Surrogate-model predictions

hexagonal La2O3 (P-3m1), B_La substitution next to a V_La vacancy by estimated HSE06 (remark: shallow levels aren't counted) => transition level above valence band (0/-1) 1.19 eV
bixbyite In2O3, interstitial O beside an extra, interstitial Co atom by ML-predicted HSE06 => binding energy of the pair in charge state 0 1.71 eV
HfSiO4 (I41/amd), Na on Si's site next to Nb on Si's site by ML-predicted HSE06 (remark: shallow levels aren't counted) => transition level above valence band (+1/0) 1.2 eV
ZnS (F-43m), Sn_Zn bound to a nearest-neighbour Zn vacancy carrying total charge -2, zinc-blende by ML-r2SCAN => migration enthalpy 1.64 eV
wurtzite GaN (P63mc), one Ga atom in an interstitial position directly beside a single Be interstitial by estimated HSE06 (remark: shallow levels aren't counted) => E_C − ε(+3/+2) 0.69 eV
4H-SiC (P63mc), Au_C-Ga_Si pair by ML-estimated HSE06 => neutral-state association energy 1.92 eV
ZrO2, Mo(i), q = +3, tetragonal by ML-r2SCAN => migration barrier 2 eV
litharge-type SnO, first-neighbour pair formed by Y occupying one Sn site and W substituting for Sn by estimated HSE06 (remark: shallow levels aren't counted) => position of the +3/+2 level above the VBM 0.24 eV
LaAlO3 (R-3c), Ag migration by the interstitial mechanism, rhombohedral, charge 0 by ML-estimated HSE06 => long-range migration barrier 1.15 eV
rutile TiO2, C on O's site next to Sr on Ti's site by surrogate HSE06 => pair binding energy for a Fermi level at mid-gap 1.16 eV
o-HfO2 (Pca21), single W atom replacing Hf next to a single Na atom replacing Hf by ML-HSE06 => fixed-charge binding energy (q = -2) 0.84 eV
zinc-blende GaAs (F-43m), La on Ga's site next to interstitial vanadium (V, which isn't a vacancy) by estimated HSE06 hybrid DFT => pairing energy (energy cost of separating the pair) for La_{Ga}⁰ + vanadium_{i}²⁺ -> (La_{Ga}–vanadium_{i})²⁺ 0.24 eV